Values estimated by a neural network for known or invented materials (not simulated directly):

At the ML-r2SCAN+rVV10 level, Ge₅₀Se₄₄Te₆ glass (remark: a learned potential made the glass) shows an energy of formation from the elements of -0.1 eV per atom.

According to ML-r2SCAN+rVV10, Sn₀.₈₈Sr₀.₁₂O₁.₈₈ glass (remark: a learned potential made the glass) has an energy of formation from the elements of -1.9 eV per atom.

According to ML-r2SCAN+rVV10, Mg₀.₇₄La₀.₂₆O₁.₁₃ glass (remark: a learned potential made the glass) has an energy of formation from the elements of -3.1 eV per atom.

According to ML-r2SCAN+rVV10, Se₅₈Te₂₆Zr₁₆ glass (remark: a learned potential made the glass) has an energy of formation from the elements of -0.4 eV per atom.

According to ML-r2SCAN+rVV10, Ga₁₅Te₈₅ glass (remark: a learned potential made the glass) has an energy of formation from the elements of 0.0 eV per atom.

According to ML-r2SCAN+rVV10, amorphous N44Al43Ta13 oxide (remark: a learned potential made the glass) has an energy of formation from the elements of -2.4 eV per atom.

According to ML-r2SCAN+rVV10, ScSiOxNy glass (Sc:Si = 61:39, O:N = 61:39) (remark: a learned potential made the glass) has an energy of formation from the elements of -2.7 eV per atom.

At the ML-r2SCAN+rVV10 level, Ge₆₂H₁₄N₁₃Sr₁₁ glass (density 2.615 g/cm³) (remark: a learned potential made the glass) shows an energy of formation from the elements of 0.0 eV per atom.